Learned estimates of DFT results

We ran ML-r2SCAN shifted to the HSE06 gap on Be2S4Si (I-42m) and found that its refractive index at a wavelength of 589 nm is 2.33. We ran ML-r²SCAN on Ba2SnP2 (P21/c) and found that its ionic dielectric constant is 8.3. When GeLa2Te4 (Fd-3m) is calculated with ML-r2SCAN+rVV10, the lattice vibrational free energy at 298 K is -71 meV atom⁻¹. When LuZrAl14W5 (R3) is calculated with ML-r²SCAN, the elastic constant C44 is 93.8 GPa. When ScIr5Ga2 (Immm) is calculated with ML-r²SCAN, the Fermi-level density of states is 0.659 per eV per atom. When ClCrLaO4 (P1) is calculated with ML-GW (G₀W₀@r2SCAN), the estimated lowest direct energy gap with spin–orbit effects is 4.07 eV. When Co7Mn7Sm (P-6m2) is calculated with ML-OFR2 (remark: 4f moments left out), the energy change from FM to the most stable non-FM ordering is -41 meV per magnetic atom. We ran ML-r²SCAN on B4Ir5Sr2 (Fmmm) and found that its E_coh (SOC) is 6.13 eV atom⁻¹. When Ag2O(110) [Pn-3m] covered by LuIr2(111) [Fd-3m] is calculated with ML-r2SCAN+rVV10 with HSE06 band edges (remark: this method failed a lab check), the p-type barrier height is 1.13 eV. When Ge9H20O10Si6 (Cmce) is calculated with ML-r2SCAN+SOC, the r2SCAN-calculated gap including spin-orbit effects is 3.41 eV. When C4H6N4Se8 (P-1) is calculated with ML-r2SCAN+SOC, the r2SCAN-calculated gap including spin-orbit effects is 1.38 eV. We ran ML-r2SCAN+rVV10 with HSE06 band edges on Co_Nb in Au3NbTe4 (P-43m) (at the defect's most favorable μ limit) (remark: further charges may be stable) and found that its energy of formation for net charge 0 with the electron chemical potential at the VBM is 2.09 eV.